Rough figures, taken from calculations and perturbed at random.

For Ge on Si's site next to Ge on Si's site in beta-Si3N4 (P63/m) (remark: Ge_Si–Ge_Si(-4) has rearranged away from the named sites; Ge_Si–Ge_Si(-4) may not be converged; some electrons of Ge_Si–Ge_Si(-4) may be the host's own), approximate HSE06 hybrid DFT gives the Eb (> 0 is attractive) for Ge_Si²⁻ + Ge_Si²⁻ ⇌ (Ge_Si-Ge_Si)⁴⁻ as -1.49 eV.
If approximate r2SCAN meta-GGA is used for a Σ5(210) boundary in copper modeled in a 2-fold cell with an interstitial silicon impurity at site 1, the resulting grain boundary segregation energy per defect is about -0.75 eV.
For reference, the approximate HSE06 hybrid DFT migration energy in the (0 0 1) plane for Co migration by the interstitial mechanism in GaN (P63mc, wurtzite, charge +2, unpaired electrons: 3) is 1.15 eV.
In this work, the donor level (0/+) above Ev for the O_N-B_Si associate in sinoite (Si₂N₂O) at the approximate HSE06 hybrid DFT level is 0.0 eV.
Entry for vanadium migration by the vacancy mechanism in TiSi2 (Fddd, C54, on Ti's site, paired with a vacancy of Ti): approximate r2SCAN meta-GGA highest saddle-point energy for solute jumps = about 3.96 eV.
The impurity energy difference (Al₀.₅Ga₀.₅As bulk minus GaAs bulk) that approximate r2SCAN meta-GGA assigns to the Al₀.₅Ga₀.₅As/GaAs(001) heterojunction with an interfacial H interstitial (1.56×10¹⁴ atoms/cm²) is -0.09 eV.
Our approximate HSE06 + SOC estimate of the electron SBH shift for Ga substituting for Si in atomic plane 4 of the interface between amorphous Ti₀.₃₃(Si,Ge)0.67 and Si₀.₅Ge₀.₅ (site 1, coordinated by 1 Ge and 3 Si, sample 2) is 0.70 eV.
